Estimates from a network trained on simulations for known or invented materials (not calculations)

With ML-DFT (r2SCAN), we obtain for BaYb<sub>2</sub>Ti<sub>3</sub>O<sub>10</sub> (Cmcm, no. 63) a mean energy of the longitudinal polar phonons of 65.1 meV. Calculations on ZrSrSe<sub>3</sub> (Pnma, no. 62) with ML-r2SCAN+rVV10 and r2SCAN yield a mean energy of the longitudinal polar phonons of 24.4 meV. Calculations on ScCrN<sub>3</sub> (R3c, no. 161) with ML-DFT (r2SCAN) yield a mean energy of the longitudinal polar phonons of 74.1 meV. With ML-DFT (r2SCAN), we obtain for Y<sub>3</sub>CuO<sub>6</sub> (P-1, no. 2) a mean energy of the longitudinal polar phonons of 58.1 meV. With ML-DFT (r2SCAN), we obtain for InGeO<sub>3</sub> (P-31m, no. 162) a mean energy of the longitudinal polar phonons of 65.1 meV. With ML-DFT (r2SCAN), we obtain for Na3ScB4O9 (P21/m) a mean energy of the longitudinal polar phonons of 65.2 meV. Calculations on BiB<sub>3</sub>Te<sub>6</sub> (Pca2<sub>1</sub>, no. 29) with ML-DFT (r2SCAN) yield a mean energy of the longitudinal polar phonons of 14.5 meV. Calculations on KNa<sub>2</sub>FeO<sub>3</sub> (Pmmn, no. 59) with ML-DFT (r2SCAN) yield a mean energy of the longitudinal polar phonons of 43.3 meV. With ML-DFT (r2SCAN), we obtain for La<sub>5</sub>MgAsSe<sub>2</sub>O<sub>13</sub> (Cmcm, no. 63) a mean energy of the longitudinal polar phonons of 55.2 meV. With ML-DFT (r2SCAN), we obtain for SrSc<sub>2</sub>CeO<sub>6</sub> (Cmce, no. 64) a mean energy of the longitudinal polar phonons of 68.3 meV. Calculations on BiSb3S6 (Cm) with ML-r2SCAN+rVV10 and r2SCAN yield a mean energy of the longitudinal polar phonons of 24.5 meV. With ML-DFT (r2SCAN), we obtain for SrOsRaH<sub>4</sub> (P2<sub>1</sub>3, no. 198) a mean energy of the longitudinal polar phonons of 26.7 meV.